Estimated by a model fitted to DFT

estimated r2SCAN+rVV10 run on R-3m TlBiTe2(0001) on Fm-3m CdO(100) finished: work of interfacial separation = 0.38 J/m^2
estimated r2SCAN+rVV10 run on hexagonal WC(11-20)/hexagonal Mg(10-11) finished: work of interfacial separation = 2.66 J/m^2
estimated r2SCAN+rVV10 run on P4/mbm Hf3Si2(110) on P-6m2 WC(10-11) finished: work of interfacial separation = 4.53 J/m^2
estimated r2SCAN+rVV10 run on tetragonal Pt2Si(100)/rhombohedral MgTiO3(01-12) (remark: this method failed a lab check: work of separation) finished: work of interfacial separation = 1.25 J/m^2
estimated r2SCAN+rVV10 run on cubic Co(100)/hexagonal Pt2Si3(10-10) finished: work of interfacial separation = 3.44 J/m^2
estimated r2SCAN+rVV10 run on cubic Po(100)/orthorhombic Ca3VN3(001) (remark: this method failed a lab check: work of separation) finished: work of interfacial separation = 1.29 J/m^2
estimated r2SCAN+rVV10 run on cubic TaN(100)/cubic LaSe(100) finished: work of interfacial separation = 1.2 J/m^2
estimated r2SCAN+rVV10 run on orthorhombic Ni2Si(100)/orthorhombic YF3(101) (remark: this method failed a lab check: work of separation) finished: work of interfacial separation = 0.61 J/m^2
estimated r2SCAN+rVV10 run on TaSi2(0001) (C40 structure) with an Au(001) overlayer (remark: this method has passed no lab check, and failed one on pairs that react) finished: work of separation (WoS) = 2.96 J/m^2
estimated r2SCAN+rVV10 run on P42/nmc ZrO2(100) on P-3m1 CaZn2As2(0001) finished: work of interfacial separation = 1.19 J/m^2
estimated r2SCAN+rVV10 run on cubic Pd(100)/cubic LaN(100) (remark: this method failed a lab check: work of separation) finished: work of interfacial separation = 2.42 J/m^2
estimated r2SCAN+rVV10 run on F-43m YPtSb(100) on Immm LiC(101) finished: work of interfacial separation = 0.92 J/m^2